Surrogate-model predictions for known or invented materials (not first-principles results).

[ML-r2SCAN+rVV10] Mg3Al2InAs5 (space group Pmc21): estimated minimum direct band gap with spin-orbit coupling = 1.43 eV
[ML-r2SCAN+rVV10] Br24Cl24Cs7RbTa8 (space group R3m, no. 160): valence-band density-of-states effective mass = 6.4 m0
[ML-r2SCAN+U] BaCu4O13RbV3 (space group P-1, no. 2): largest site-resolved magnetic moment = 0.69 μ_B
[ML-r2SCAN+rVV10 and r2SCAN] NiGeSeS2 (space group C2/m): total infrared intensity = 567 km/mol